# Predictions of a model fitted to DFT for real and hypothetical materials (not first-principles results)

Q: What does ML-r2SCAN+rVV10 give for AlSe₈Zr₄ in F4̄3m?
A: The unscreened plasma frequency is 1.95 eV.

Q: What does ML-r²SCAN give for double perovskite NiO₆ReSr₂?
A: The compression modulus is 153 GPa.

Q: What does ML-r²SCAN give for GeNi₂P in Pbca?
A: The electron-phonon resistivity at 300 K is 26.1 uOhm cm.

Q: What does ML-r²SCAN give for Y4Te3Se in R-3m?
A: The unscreened plasma frequency is 3.47 eV.

Q: What does ML-r²SCAN give for the (010) surface of Y2PdGe6 in Cmce?
A: The work function Φ is 4.52 eV.

Task: estimate the ML-r²SCAN result for F₅MnZn in C2/c.
Answer: electron effective mass 3.3 m_0

Task: estimate the ML-HSE06 result for an oxygen monovacancy (v(O)) in InLa₃Na₉O₁₃V in P2₁ (remark: further charges may be stable).
Answer: trap level Et − Ev (-1/0) 3.41 eV

Q: What does ML-r2SCAN+rVV10 with HSE06 band edges give for the orthorhombic GeS(100)/trigonal BaZnO₂(011̄2) heterointerface?
A: The valence band offset Ev(GeS) − Ev(BaZnO₂) is 1.97 eV.

Task: estimate the ML-r2SCAN+rVV10 result for Ibam SiS2(010) on Pnma LaFeO3(100) (remark: this method failed a lab check).
Answer: ideal work of separation 0.32 J/m^2

Q: What does ML-r2SCAN+rVV10 give for a cubic Cu₃Au(100)/cubic HoTl(100) stack (remark: this method failed a lab check)?
A: The ideal work of separation is 3.39 J/m^2.

Task: estimate the ML-r2SCAN+D3 result for non-crystalline As₂₆Ga₂₂Se₅₂ (remark: a learned potential made the glass).
Answer: predicted band gap excluding tail states 1.69 eV

Q: What does ML-r2SCAN+rVV10 give for the Au(100)/monolayer MoSSe (S side down) junction?
A: The unrelaxed work of adhesion is 0.76 J/m^2.